Surrogate-model predictions

Task: estimate the ML-HSE06 result for a C_Al substitution next to a C_N substitution in wurtzite AlN.
Answer: binding energy (positive if they attract) (between neutral defects) 5 eV

Task: estimate the ML-estimated HSE06 result for the Hf_In-Nb_Zn complex in InGaZnO4 in P2/m (an ordered alloy).
Answer: binding energy with the Fermi level at the valence band's top -0.57 eV

Task: estimate the surrogate HSE06 result for a nearest-neighbor pair of Ti on the Zn site and Al replacing a Zn atom in ZnTe in F-43m.
Answer: defect-pair binding energy for Al_Zn(+1) + Ti_Zn(+2) → Al_Zn–Ti_Zn(+3) -0.54 eV

Task: estimate the ML-estimated HSE06 result for Sb at a Si site beside an As atom occupying a Si site in α-quartz SiO2 in P3221.
Answer: complex binding energy for total charge -2 0.2 eV

Task: estimate the surrogate HSE06 result for the Re_Ga-Te_P complex in zinc-blende GaP in F-43m.
Answer: binding energy (positive if they attract) (Re_Ga(+1) + Te_P(+1) → Re_Ga–Te_P(+2)) -0.16 eV

Q: What does estimated HSE06 give for an extra O atom between lattice sites as a nearest neighbour of a vacant B site in cubic BAs in F-43m?
A: The complex binding energy for total charge 0 is 1.54 eV.

Task: estimate the ML-predicted HSE06 result for the Cd-on-Be substitution next to Zn substituting for Be in wurtzite BeO in P63mc.
Answer: reaction energy gain for Cd_Be(0) + Zn_Be(-2) → Cd_Be–Zn_Be(-2) 0.72 eV

Q: What does estimated HSE06 give for an interstitial F atom immediately neighbouring one Fe atom in place of a host Al atom in alpha-Al2O3?
A: The binding energy of the complex formed via Fe_Al(0) + F_i(-1) → Fe_Al–F_i(-1) is 0.4 eV.

Q: What does surrogate HSE06 give for Ta substituting for In and Fe at a site normally held by In on neighbouring sites in zinc-blende InP in F-43m?
A: The binding energy, neutral complex from neutral partners is 0.92 eV.

Task: estimate the surrogate HSE06 result for Nb at a site normally held by Ti and C substituting for O on neighbouring sites in rutile TiO2 in P42/mnm.
Answer: binding energy for all-neutral constituents 0.86 eV

Task: estimate the surrogate HSE06 result for the Sc_Ca-W_Ca pair in fluorite CaF2.
Answer: binding energy of the complex formed via Sc_Ca(+1) + W_Ca(+1) → Sc_Ca–W_Ca(+2) -0.16 eV

Q: What does surrogate HSE06 give for S on O's site next to interstitial vanadium (V, which isn't a vacancy) in alpha-quartz GeO2 in P3121?
A: The pairing energy for S$_{\mathrm{O}}$ (q = 0) + vanadium$_{\mathrm{i}}$ (q = 0) -> (S$_{\mathrm{O}}$–vanadium$_{\mathrm{i}}$) (q = 0) (positive means attraction) is 0.49 eV.

Task: estimate the surrogate HSE06 result for the S_Ge substitutional defect in the first coordination shell of interstitial O in diamond-cubic Ge in Fd-3m.
Answer: E_B (neutral) 0.62 eV

Task: estimate the estimated HSE06 result for the Ti_Si-V_N pair in sinoite (Si2N2O).
Answer: equilibrium binding energy at the valence band's top 0.53 eV

Task: estimate the surrogate HSE06 result for a nearest-neighbor pair of a missing Zr atom and a vacant Si site in zircon-type ZrSiO4.
Answer: pair binding energy at total charge 0 1.8 eV

Task: estimate the ML-predicted HSE06 result for a single F interstitial with substitutional Ti on the Si site as its nearest neighbour in 3C-SiC.
Answer: binding energy (attraction positive) for Ti_Si(0) + F_i(-1) → Ti_Si–F_i(-1) 0.59 eV